Surrogate-model predictions

## bixbyite In2O3, Ca occupying one In site as a nearest neighbour of one F atom in an interstitial position
estimated HSE06 results
neutral binding energy: 0.84 eV

## zinc-blende GaSb, mobile interstitial Ni with charge +1
surrogate HSE06 results
migration barrier: 0.26 eV

## alpha-quartz SiO2 [P3221], complex of B on the Si site and a Fe interstitial
ML-HSE06 results
remark: shallow levels aren't counted
0/-1 ionization level above the VBM: 5.86 eV

## Hf0.5Zr0.5O2 in hafnia's polar orthorhombic form, with Hf and Zr in alternate (001) planes, substitutional Si on the Hf site immediately neighbouring Te substituting for O
ML-HSE06 results
complex binding energy for total charge 0: 1.88 eV

## Si-I, nearest-neighbour pair of Pt at a site normally held by Si and the Hf_Si substitutional defect
ML-HSE06 results
E_B (neutral): 0.57 eV

## HfSiO4 [I41/amd], La_Hf-Sc_Hf complex
ML-estimated HSE06 results
binding energy of the complex formed via La_Hf(+1) + Sc_Hf(0) → La_Hf–Sc_Hf(+1): 0.37 eV

## bulk 2H-MoS2, As substituting for S and N on the S sublattice side by side
ML-predicted HSE06 results
binding energy for all-neutral constituents: 0.52 eV

## α-Al2O3 [R-3c], Be atom occupying an Al site paired with Nb replacing an Al atom
ML-predicted HSE06 results
fixed-charge binding energy (q = +2): 0.39 eV

## wurtzite GaN, 1NN complex of W occupying one Ga site with substitutional Al on the Ga site
ML-estimated HSE06 results
remark: shallow levels aren't counted
energy of the +2/+1 transition above the valence band top: 1.87 eV

## 4H-SiC, nearest-neighbour pair of Si on the C sublattice and the V_C defect
ML-predicted HSE06 results
energy lowering upon pairing, Si_C(0) + v_C(0) → Si_C–v_C(0): 1.21 eV

## germanium, Pd on Ge's site next to Si on Ge's site
estimated HSE06 results
remark: shallow levels aren't counted
ε(-1/-2) referenced to the valence band edge: 0.73 eV

## zinc-blende GaAs, Fe_Ga-Sn_Ga complex
estimated HSE06 results
binding energy with the Fermi level at the conduction band's bottom: 0.32 eV

## monoclinic HfO2 [P21/c], substitutional Al on the Hf sublattice next to Sr in place of one Hf atom
ML-estimated HSE06 results
remark: shallow levels aren't counted
transition level below conduction band (-1/-3): 3.71 eV

## β-Ga2O3, Cl_i interstitial next to an extra, interstitial Li atom
ML-HSE06 results
remark: shallow levels aren't counted
+1/0 level relative to the VBM: 3.04 eV

## BN [F-43m], Nb on B's site next to interstitial H
ML-HSE06 results
complex binding energy, Nb_B(0) + H_i(+1) → Nb_B–H_i(+1): 2.52 eV

## wurtzite ZnO, 1NN complex of the Ga-on-O substitution with Ag at a site normally held by Zn
ML-predicted HSE06 results
remark: shallow levels aren't counted
ε(+2/+1) above the valence band maximum: 1.58 eV

## Cu2O [Pn-3m], complex of one Si atom in place of a host Cu atom and As substituting for O at nearest-neighbour separation
estimated HSE06 results
fixed-charge binding energy for As_O(-1) + Si_Cu(+1) → As_O–Si_Cu(0): 1.16 eV

## InGaZnO4 [P2/m], Re-on-Ga substitution adjacent to the B-on-In substitution, an ordered alloy
ML-predicted HSE06 results
binding energy (positive if they attract) (B_In(0) + Re_Ga(+4) → B_In–Re_Ga(+4)): 0.5 eV

## monoclinic ZrO2 [P21/c], substitutional Ta on the Zr site as a nearest neighbour of the C interstitial
ML-HSE06 results
binding energy with the Fermi level at the conduction band's bottom: 0.59 eV

## zinc-blende ZnSe, Ta_Zn–V_Zn pair carrying total charge -1
ML-r2SCAN results
activation energy for migration: 1.76 eV

## Si2N2O [Cmc21], migration of interstitial Ru, orthorhombic, charge +3
ML-predicted HSE06 results
long-range migration barrier: 0.96 eV

## alpha-quartz GeO2, nearest-neighbor pair of Zr substituting for Ge and Al replacing a Ge atom
estimated HSE06 results
binding energy (positive if they attract) (Fermi level at the conduction band's bottom): -0.04 eV

## wurtzite AlN [P63mc], Ga substituting for N immediately neighbouring the N interstitial
ML-estimated HSE06 results
remark: shallow levels aren't counted
transition level above valence band (-2/-3): 5.01 eV

## La2O3, C(O) diffusing via V(O) with charge +2, hexagonal
ML-predicted HSE06 results
rate-limiting migration barrier: 1.01 eV